Estimates only: a machine-learned model predicted what each named method would give, and no value below is a calculation or measurement. Some random noise has been added.

ML-predicted HSE06 hybrid DFT puts the complex binding energy for neutral pair from neutral constituents (energy released on pairing) for Al on Si's site next to interstitial Ti in diamond cubic Si (Fd-3m) at 1.8 eV.
We consider the Auᵢ-Sn_Ge associate in zincblende GeSi (an ordered alloy), for which the ML-predicted HSE06 hybrid DFT association energy (positive = bound) for neutral defects is 0.0 eV.
According to ML-predicted r2SCAN meta-GGA, the solute segregation energy (energy with the dopant at its preferred interface site less that with it in the semiconductor) for the Pd interstitial at the interface of Zn (hcp) on Si(001) (remark: an idealized interface) equals -2.00 eV.
Based on ML-predicted r2SCAN+rVV10, the relaxed separation work for rock salt-structured NbC(110) coated with Au(111), with F at 7.1 atoms per nm² at the boundary (remark: this method has passed no lab check, and failed one on pairs that react) is estimated at 0.3 J/m^2.
Note that the ML-predicted HSE06 hybrid DFT binding energy (positive if they attract) (between neutral defects) for the W-Co pair (W_Ge–Co_Ge) in diamond-cubic Ge is 0.6 eV.
System: Zr on Si's site next to interstitial Ti in Si2N2O (Cmc21); functional: ML-predicted HSE06 hybrid DFT; E_bind for neutral defects (positive = bound): about 0.88 eV.
Q: What is the ML-predicted HSE06 hybrid DFT incremental interstitial binding energy for a single H interstitial held at the As3V complex in diamond-cubic Ge (Fd-3m) (remark: all defects neutral)? A: 2.3 eV.
For reference, the ML-predicted HSE06 hybrid DFT complex binding energy (positive = bound) for neutral pair from neutral constituents for the complex formed by substitutional S on the Si site and substitutional Na on the Ge site in zinc-blende Si0.5Ge0.5 (atomically ordered alloy) is 3.0 eV.
In this work, the binding energy (neutral defects, positive if bound) for a defect pair of Pd on the Ge site and S on the Ge site (Pd_Ge–S_Ge) in zinc-blende SiGe (an ordered alloy) at the ML-predicted HSE06 hybrid DFT level is 1.6 eV.
Question: For a complex of one vacancy and one N and one Ga on adjoining lattice sites in Ge, what is the total binding energy (neutral cluster relative to all its separate neutral parts, positive if bound) in ML-predicted HSE06 hybrid DFT? Answer: about 1.97 eV.
Entry for a complex of Ag at an interstitial site and Sb substituting for O in alpha-quartz silicon(IV) oxide (P3221): ML-predicted HSE06 hybrid DFT pair binding energy (energy cost of separating the pair) for neutral pair from neutral constituents = 3.7 eV.
